Machine-learning estimates, not calculations

crystal; functional; remark; ideal work of separation [J m-2]
TiC(100) (Fm-3m) covered by SrPd2(100) (Fd-3m); surrogate r2SCAN+rVV10; -; 2
Ca2Ta2O7(100) (Fd-3m) covered by NbAs(001) (I41md); surrogate r2SCAN+rVV10; this method failed a lab check: work of separation; 1.32
Pm-3m VIr3(100) on P63/mmc Ru(10-10); surrogate r2SCAN+rVV10; -; 5.99
Fe2B(001) (I4/mcm) covered by AuSn(0001) (P63/mmc); surrogate r2SCAN+rVV10; -; 2.85